an ML model of a dielectric-dependent hybrid with spin–orbit coupling predicts that the BaHf<sub>0.75</sub>Ti<sub>0.25</sub>O<sub>3</sub>/PbTiO<sub>3</sub> interface, pseudomorphic on SrTiO<sub>3</sub>(001) (remark: this method failed a lab check) has a hole barrier from the first layer into the second of -1.32 eV.